monolayer Bi2Te3 on HfN(100) was studied in ML-r2SCAN+rVV10, where its rigid work of separation equals 1.4 J m⁻².
Within ML-HSE, Mn4Rb4KCs7Br12Cl12 (space group Cm) is found to have a predicted band gap of 1.5 eV.
Within ML-r2SCAN+rVV10 with HSE06 band edges, RbGeI3(100) [Pm-3m] deposited on CaSO4(100) [Cmcm] is found to have a valence band discontinuity ΔE_v (positive if higher in RbGeI3) of 4.2 eV.
Within ML-r2SCAN+rVV10, TaC(001) with a Rh(111) overlayer (remark: this method failed a lab check) is found to have a work of separation W_sep of 3.9 J m⁻².
Within ML-r²SCAN, NbSbO4 (space group P-1) is found to have a static dielectric constant ε_0 of 43.
a Ni3Al/HfO2 stack was studied in ML-r²SCAN (remark: a learned potential made the glass), where its unrelaxed work of adhesion equals 2.1 J m⁻².
Zn6MoZr2 (space group Cmc21) was studied in ML-r²SCAN, where its formation energy equals -0.2 eV/atom.
amorphous Si67Al30V3 oxide was studied in an ML model of a learned potential, where its volumetric mass density equals 2.3 g cm⁻³.
GaGd3O6 (space group Cmc21) was studied in ML-r2SCAN+U, with HSE06's ε∞, where its static dielectric constant ε_0 equals 14.
a β-Ga1.25Al0.75O3/β-Al0.5In0.25Ga1.25O3 heterostructure grown on β-Ga2O3(−201) was studied in an ML model of a dielectric-dependent hybrid+SOC (remark: this method failed a lab check), where its valence band discontinuity ΔE_v (positive if higher in β-Al0.75Ga1.25O3) equals -0.3 eV.
Titanium dissolved at low concentration in Al (space group P63/mmc) was studied in ML-r²SCAN, where its solution energy relative to the elemental solute equals -1.1 eV.
2L-CuGa2NF2I was studied in ML-r2SCAN+rVV10 (remark: this method failed a lab check), where its ideal work of separation equals 0.27 J m⁻².